compound; symmetry; method; electronic polarisability [Å³ per formula unit]
Sc2TeSe2; Immm; ML-DFT-r2SCAN; 23.5
ErNaW2O8; C2/m; ML-DFT-HSE06; 17.1
CuLa4NiO8; Cmmm; ML-DFT-HSE06; 26.1
Fe7LaNa2BaO14; P63mc; ML-DFT-HSE06; 38.6
CaBaCO5; R-3m; ML-DFT-HSE06; 9.6
SnTh6As3N5O9; I-4m2; ML-DFT-r2SCAN; 56.5
PdMg2Hf2BaO9; I41/a; ML-DFT-HSE06; 23.6
Ba3Te2Se; Immm; ML-DFT-HSE06; 33.2
TiZnLi2O4; Pmn21; ML-DFT-HSE06; 9.0
C2H8V2F6BaNO; Cmcm; ML-r2SCAN and r2SCAN+rVV10; 19.4
Co2FeTe3O12; P4mm; ML-r2SCAN+U and HSE06; 30.3
NiSrCsF6; P-31c; ML-r2SCAN+U and PBEsol+U; 12.5
AlNdBaO4; P212121; ML-DFT-HSE06; 11.5
Mg2Zn3SeS4; I-4m2; ML-r2SCAN and r2SCAN+rVV10; 27.9
MnFe3O4; I4/mcm; ML-r2SCAN+U and HSE06; 11.7
NdBa2AsO6; C2/m; ML-DFT-HSE06; 17.1
MgZnCrAsS3; Pmn21; ML-DFT-r2SCAN; 23.3
HfMo2Sr3O9; C2; ML-r2SCAN+U and HSE06; 29.4
Si6Sb2Os3PbO4; P-1; ML-r2SCAN and r2SCAN+rVV10; 40.6
Ca2VZrO6; P21/c; ML-r2SCAN+U and HSE06; 15.7
BaTi3(P2O7)2; P21/c; ML-DFT-HSE06; 27.5
Ni4Y7LaF32; Cm; ML-DFT-HSE06; 36.4
Cu2Zr4MgO13; P2/m; ML-r2SCAN+U and HSE06; 34.1
Al3K2RbF12; P63/mmc; ML-r2SCAN and r2SCAN+rVV10; 13.8
NbSrAsO6; P312; ML-DFT-HSE06; 13.4
RbLuO2; R-3m; ML-DFT-HSE06; 6.8
Sr2FeInTe5; Cmc21; ML-r2SCAN and r2SCAN+rVV10; 51.1
Th2CeCa3P6; C2/m; ML-r2SCAN and r2SCAN+rVV10; 49.1
RbAu(ClO3)4; C2; ML-DFT-r2SCAN; 27.5
WYb2MnO8; Cmmm; ML-r2SCAN+U and HSE06; 21.0
Ti4Y4SiO18; P-421m; ML-r2SCAN and PBEsol+U; 42.6
Zn2(SeO4)(MoO3); P-3m1; ML-DFT-r2SCAN; 17.4